Within ML-HSE06 with spin–orbit coupling, InSb/ZnTe on Zn0.375Cd0.625Se(001) (remark: this method failed a lab check) is found to have a VBM of the first layer relative to the second layer of 1.09 eV. Within ML-DFT-r2SCAN, a (100) slab of CaZr$_3$N$_4$ (#221) is found to have a surface energy σ of 1.25 J/m2. CrUTiO$_6$ (#149) was studied in ML-DFT-r2SCAN, where its shear modulus of elasticity equals 86 GPa. (Nb,Te)O$_x$-inserted amorphous SiO$_2$/HfO$_2$ (inserted cations: 75% Nb, 25% Te) was studied in ML-DFT-r2SCAN (remark: a learned potential made the glass; this method failed a lab check; the HfO2 is largely crystalline), where its threshold-voltage change (ΔV$_{TH}$) equals -0.476 V. Within an ML model of the study of adsorption in HSE06+D4 (starting from r2SCAN's structures), a (110) slab of Gd$_2$GeO$_5$ (#15) is found to have an OH adsorption energy (HSE06+D4) of 1.48 eV. Within ML-DFT-r2SCAN, the (0001) surface of Li2RuAl3 (P63/mmc) is found to have an electron work function of 3.29 eV. Ni$_{70}$Cu$_6$B$_{24}$ glass (at.%) was studied in ML-DFT-r2SCAN (remark: a learned potential made the glass), where its mass per unit volume equals 8.33 g cm⁻³. Within ML-r2SCAN+rVV10, amorphous (HfO$_2$)$_{0.523}$(TeO$_2$)$_{0.341}$(Nb$_2$O$_5$)$_{0.136}$ (remark: a learned potential made the glass) is found to have a mass per unit volume of 6.69 g cm⁻³. Within ML-DFT-r2SCAN, amorphous Zr$_{30}$Ti$_{18}$B$_{52}$ (at.%) (remark: a learned potential made the glass; the modulus is about 15% above a fully relaxed glass's) is found to have a Young's modulus (Y) of 194 GPa. Within ML-DFT-r2SCAN, a (100) slab of Sc(TeO$_3$)F (#11) (from the bulk band edges) is found to have an ionization energy of 7.23 eV. Within ML-r2SCAN+rVV10, CsSr$_3$I$_6$BrF$_6$ (#123) is found to have an effective mass (holes) of 0.91 m0. Zn$_4$MnTl$_2$Te$_8$ (#2) was studied in ML-DFT-HSE06, where its predicted VBM–CBM gap equals 1.13 eV. amorphous Si$_{0.79}$Ba$_{0.21}$O$_{0.72}$N$_{0.72}$ was studied in ML-r2SCAN+rVV10 (remark: a learned potential made the glass), where its ΔE$_f$ equals -2.07 eV/atom. Within ML-r2SCAN+rVV10, ML ZrS$_2$ on a Hf(0001) electrode is found to have a work per unit area to rigidly separate the interface of 3.24 J/m2. amorphous Ti13S70Te17 was studied in ML-r2SCAN+rVV10 (remark: a learned potential made the glass), where its ΔE$_f$ equals -0.28 eV/atom. A (100) slab of TlAgZrSe$_3$ (#11) (from the bulk band edges) was studied in ML-DFT-HSE06, where its ionization energy equals 4.34 eV. NaPb$_2$IO$_6$ (#14) was studied in ML-DFT-r2SCAN, where its electronic contribution to the dielectric constant equals 4.47. Within ML-DFT-r2SCAN, TiPtCuIn (#67) is found to have a bare plasma frequency ω$_{pl}$ of 3.02 eV. Si0.5625Ge0.4375/Si0.71875Ge0.28125 on Si0.6875Ge0.3125(001) was studied in ML-HSE06 with spin–orbit coupling (remark: this method failed a lab check), where its CBM of the second layer relative to the first layer equals -0.11 eV. Within ML-DFT-HSE06, amorphous (SiO$_2$)$_{0.649}$(Al$_2$O$_3$)$_{0.216}$(Ta$_2$O$_5$)$_{0.135}$ (remark: a learned potential made the glass) is found to have a predicted bandgap with tail states of 5.00 eV. Within ML-DFT-r2SCAN, a film of crystalline W$_3$ZrC$_4$ on amorphous HfO$_2$, interfacial oxygen 4.5 nm⁻² (remark: a learned potential made the glass; this method failed a lab check) is found to have a metal gate effective work function of 4.06 eV. Within ML-r2SCAN with HSE06 band edges, S vacancy in BaSr3Hf2Zr2S12 (Fm-3m) (remark: further charges may be stable) is found to have a (0/+) CTL above the VBM of 1.72 eV. (B6H10N2)Br2 (P-1) was studied in ML-r2SCAN+rVV10, where its average electron effective mass equals 2.9 m0. Within ML-DFT-HSE06, SrHg$_3$Ti$_4$O$_{12}$ (#148) is found to have a predicted VBM–CBM gap of 3.31 eV.